Machine-learning estimates, not calculations

Compound & Case & Theory & Binding energy for E_F pinned at the conduction band's bottom [eV] \\
\hline
rhombohedral LaAlO3 & Na on the La sublattice immediately neighbouring a single Ga atom replacing Al & ML-estimated HSE06 & -0.01 \\